Estimates for ideal, clean interfaces

{"formula": "orthorhombic Nb3B4 (101) on top of cubic CoSi2 (111)", "xc": "ML-r2SCAN+rVV10", "interfacial work of separation [J/m²]": 3.68}
{"formula": "P6/mmm LaCu2(10-10) on I4/mmm Cs2HgO2(101)", "xc": "ML-r2SCAN+rVV10", "remark": "this method failed a lab check: work of separation", "interfacial work of separation [J/m²]": 1.78}
{"formula": "6H SiC (0001)B on top of monoclinic MnPS3 (001)", "xc": "ML-r2SCAN+rVV10", "interfacial work of separation [J/m²]": 0.76}
{"formula": "Pa-3 CoS2(100) on Pnma Sb2S3(101)", "xc": "ML-r2SCAN+rVV10", "remark": "this method failed a lab check: work of separation", "interfacial work of separation [J/m²]": 0.39}
{"formula": "fcc Pd (110) on top of SiC (110) [F-43m]", "xc": "ML-r2SCAN+rVV10", "remark": "this method failed a lab check: work of separation", "interfacial work of separation [J/m²]": 3.48}
{"formula": "I4/mcm SrS2(001) on Fm-3m HgF2(100)", "xc": "ML-r2SCAN+rVV10", "interfacial work of separation [J/m²]": 2.45}
{"formula": "Ir (111) on top of Ta-terminated tungsten carbide-type TaN (10−11)", "xc": "ML-r2SCAN+rVV10", "remark": "this method has passed no lab check, and failed one on pairs that react", "interfacial work of separation [J/m²]": 5.17}
{"formula": "Fm-3m PaN(100) on P6/mmm ScB2(10-11)", "xc": "ML-r2SCAN+rVV10", "interfacial work of separation [J/m²]": 1.95}
{"formula": "orthorhombic AuSn4 (010) on top of cubic Rb2O (100)", "xc": "ML-r2SCAN+rVV10", "remark": "this method failed a lab check: work of separation", "interfacial work of separation [J/m²]": 0.51}
{"formula": "CsCl-type NdZn (110) on top of cubic TiN (100)", "xc": "ML-r2SCAN+rVV10", "interfacial work of separation [J/m²]": 1.67}
{"formula": "rhombohedral PdCoO2 (01-12) on top of tetragonal ZrH2 (101)", "xc": "ML-r2SCAN+rVV10", "interfacial work of separation [J/m²]": 2.67}
{"formula": "cubic BaMoO3 (100) on top of tetragonal ZnGa2Te4 (001)", "xc": "ML-r2SCAN+rVV10", "remark": "this method failed a lab check: work of separation", "interfacial work of separation [J/m²]": 1.26}
{"formula": "CsCl-type TbZn (111) on top of α-Cr2O3 (0001)", "xc": "ML-r2SCAN+rVV10", "remark": "this method failed a lab check: work of separation", "interfacial work of separation [J/m²]": 3.78}
{"formula": "pyrochlore La2Zr2O7 (110) on top of orthorhombic BaNb2O6 (010)", "xc": "ML-r2SCAN+rVV10", "interfacial work of separation [J/m²]": 0.81}
{"formula": "bct Pa (110) on top of orthorhombic RbO (001)", "xc": "ML-r2SCAN+rVV10", "remark": "this method failed a lab check: work of separation", "interfacial work of separation [J/m²]": 0.99}
{"formula": "tetragonal TaP (101) on top of rhombohedral CdCl2 (0001)", "xc": "ML-r2SCAN+rVV10", "remark": "this method failed a lab check: work of separation", "interfacial work of separation [J/m²]": 0.28}